compound & symmetry & theory & enthalpy of formation [eV/atom] \\
\hline
monoclinic Zn₄Bi₃As & Pc & ML-r2SCAN+rVV10 & 0.01 \\
Y3Sb5 & Cmcm & ML-DFT-r2SCAN & -0.95 \\